Machine-learning estimates, not calculations

Formula & Space group & System & Functional & Remark & Result \\
\hline
beta-Ga2O3 & C2/m & Mo replacing a Ga atom paired with a Zr atom occupying a Ga site & ML-estimated HSE06 & shallow levels aren't counted & +3/+2 level, VBM-referenced 1.7 eV \\
cubic GaP & - & Na on the Ga sublattice with a single Ga vacancy as its nearest neighbour & ML-predicted HSE06 & shallow levels aren't counted & transition level above valence band (-2/-3) 1.33 eV \\
bixbyite Y2O3 & - & B on Y's site next to Li on Y's site & estimated HSE06 & shallow levels aren't counted & (-1/-2) level measured from the valence band maximum 1.71 eV \\
4H-SiC & - & Co at an interstitial site directly beside Al substituting for Si & estimated HSE06 & shallow levels aren't counted & ε(+1/0) referenced to the valence band edge 1.2 eV \\
zinc-blende ZnSe & - & Hf_Zn-Sr_Zn pair & ML-estimated HSE06 & shallow levels aren't counted & ε(+1/0) referenced to the valence band edge 2.12 eV \\
wurtzite ZnO & - & interstitial potassium next to interstitial nickel & ML-HSE06 & shallow levels aren't counted & thermodynamic +3/+2 level above the valence band 0.49 eV \\
wurtzite GaN & - & F_i interstitial beside C at a Ga site & ML-predicted HSE06 & shallow levels aren't counted & transition level above valence band (+1/0) 0.93 eV \\
monoclinic HfO2 & - & Ta at a site normally held by Hf in the first coordination shell of one Be atom in an interstitial position & surrogate HSE06 & shallow levels aren't counted & +1/0 level relative to the VBM 4.51 eV \\
HfZrO4 & Pc & C on Hf's site next to In on Hf's site, an ordered alloy & surrogate HSE06 & shallow levels aren't counted & position of the -3/-5 level above the VBM 5.08 eV \\
alpha-quartz SiO2 & P3221 & As_O-F_i complex & surrogate HSE06 & shallow levels aren't counted & transition level above valence band (+2/+1) 1.11 eV \\
MgO & Fm-3m & interstitial Co next to interstitial F & surrogate HSE06 & shallow levels aren't counted & 0/-1 ionization level above the VBM 5.82 eV \\
hexagonal La2O3 & - & V_O defect and an extra C atom between lattice sites side by side & ML-predicted HSE06 & shallow levels aren't counted & -1/-2 level, VBM-referenced 4.73 eV \\
zircon, ZrSiO4 & - & vacant Si site beside S substituting for O & ML-estimated HSE06 & shallow levels aren't counted & transition level above valence band (-1/-2) 3.64 eV \\
CuAu-I ordered InGaAs2 & P-4m2 & complex of lanthanum in place of one gallium atom and the gallium vacancy, an ordered alloy & ML-predicted HSE06 & shallow levels aren't counted & location of ε(-1/-2) above the valence band edge 0.45 eV \\
zinc-blende GaAs & F-43m & N_As-Cu_i complex & surrogate HSE06 & shallow levels aren't counted & transition level above valence band (+1/-1) 1.14 eV \\
rutile TiO2 & P42/mnm & C occupying one Ti site with the V_O defect as its nearest neighbour & estimated HSE06 & shallow levels aren't counted & ε(+2/0) − E_V 3.07 eV \\
diamond cubic Si & - & interstitial C next to interstitial Mn & surrogate HSE06 & shallow levels aren't counted & transition level above valence band (+1/0) 0.84 eV \\
monoclinic ZrO2 & - & chlorine interstitial paired with interstitial sodium & surrogate HSE06 & shallow levels aren't counted & location of ε(+2/+1) above the valence band edge 2.24 eV \\
diamond & - & Ge atom occupying a C site paired with a K interstitial & surrogate HSE06 & shallow levels aren't counted & ε(+1/-1) referenced to the valence band edge 5.26 eV \\
wurtzite AlN & P63mc & vacancy of Al next to interstitial N & surrogate HSE06 & shallow levels aren't counted & ε(-2/-3) referenced to the valence band edge 4.39 eV \\
2H-WS2 & P63/mmc & nearest-neighbor pair of a Ni atom at an interstitial site and a Si atom occupying a W site & surrogate HSE06 & shallow levels aren't counted & E(-1/-2) − E_VBM 1.4 eV \\
hafnon, HfSiO4 & - & C at a site normally held by Si as a nearest neighbour of Zr substituting for Si & estimated HSE06 & shallow levels aren't counted & transition level for -2/-4 relative to the VBM 6.96 eV \\
rutile SnO2 & - & interstitial iron beside the tin vacancy & estimated HSE06 & shallow levels aren't counted & 0/-1 charge-state transition energy above the VBM 1.76 eV \\
bulk hexagonal BN & - & In on the B site next to a V_N vacancy & estimated HSE06 & shallow levels aren't counted & E(+1/0) − E_VBM 2.73 eV \\